# Surrogate-model predictions for materials that may not exist (not calculations)

Crystal & Symmetry & System & Method & Remark & Result \\
\hline
orthorhombic AsTh2 & Pnma, orthorhombic & Th diffusion via vacancies, path: the easiest & ML-r2SCAN on a learned potential's paths & - & migration energy ΔEm 0.92 eV \\
a-Cu50Si29C21 (2.150 g/cm3) & - & - & ML-r2SCAN+rVV10 & a learned potential made the glass & Young's modulus of elasticity 121 GPa \\
hexagonal indium nitride (11-20) covered by monoclinic tantalum diantimonide (10-1) & - & - & ML-r2SCAN+rVV10 & this method failed a lab check & work of separation per unit area 1.20 J/m^2 \\
hafnium trialuminide/c-BN (110) Schottky contact & - & - & ML-r²SCAN & - & interface energy E_int 3.26 J/m^2 \\
rhombohedral NaNdSe2 & R-3m, rhombohedral & substitutional Mg impurity at the Nd site (MgNd) & ML-r2SCAN+rVV10 with HSE06 band edges & further charges may be stable; 4f levels left out & (0/-1) defect level above the top of the valence band 0.39 eV \\
orthorhombic Ga2MgNi & Cmcm, orthorhombic & (111) surface & ML-r²SCAN & - & work function 4.05 eV \\
Pm-3m VIr3(100) on Pnma GdScO3(001) & - & - & ML-r2SCAN+rVV10 with HSE06 band edges & this method failed a lab check; 4f levels left out & electron barrier height 2.88 eV \\
BaCo on amorphous SiO2 & - & - & ML-r²SCAN & a learned potential made the glass; this method failed a lab check & effective gate work function φm,eff 2.79 eV \\
triclinic BiKO6SrTe & P-1, triclinic & neutral vacancy on the O sublattice (VO), oxygen-rich environment & ML-r²SCAN & - & formation energy E_f 2.62 eV \\
Nb3Rh/AlGaSb2 (001) Schottky contact & - & - & ML-r2SCAN with HSE06 band edges & this method failed a lab check & electron barrier height 0.53 eV \\
trigonal CsMoO6Sb & P-31c, trigonal & - & ML-HSE06 & - & predicted E_gap 3.02 eV \\
monoclinic CaIn4Se7 & C2, monoclinic & (13-1) surface & an ML model of the study of adsorption in HSE06+D4 (starting from r2SCAN+rVV10's structures) & - & HSE06-D4 adsorption energy of HCOO -1.04 eV \\